Surrogate-model predictions

Formula & Space group & Case & Theory & Remark & Result \\
\hline
4H-SiC & P63mc & Se_Si substitution beside Pt replacing a Si atom & ML-estimated HSE06 & shallow levels aren't counted & position of the +2/+1 level above the VBM 0.58 eV \\
anatase (TiO2) & - & nearest-neighbor pair of substitutional Ca on the Ti sublattice and Al replacing a Ti atom & surrogate HSE06 & - & binding energy evaluated at the conduction band's bottom -0.09 eV \\
wurtzite GaN & P63mc & F_i-Ga_i pair & surrogate HSE06 & shallow levels aren't counted & ε(+2/0) above the valence band maximum 2.57 eV \\
θ-Al2O3 & - & Si on Al's site next to interstitial Cr & ML-HSE06 & shallow levels aren't counted & ε(0/-1) above the valence band maximum 5.99 eV \\
bixbyite In2O3 & - & La on In's site next to S on O's site & estimated HSE06 & - & binding energy for E_F pinned at the conduction band's bottom -0.12 eV \\
tetragonal SrTiO3 & - & substitutional Mn on the Ti site next to the Sc-on-Sr substitution & ML-estimated HSE06 & - & binding energy (Fermi level at the host's own trapped hole's level) 0.03 eV \\
α-quartz SiO2 & P3221 & P on the Si site paired with Sr in place of one Si atom & surrogate HSE06 & shallow levels aren't counted & ε(0/-1) − E_V 2.46 eV \\
beta-Si3N4 & - & nearest-neighbor pair of a vacant nitrogen site and lutetium on the silicon site & ML-HSE06 & shallow levels aren't counted & -2/-3 transition level relative to the CBM (downward) 0.07 eV \\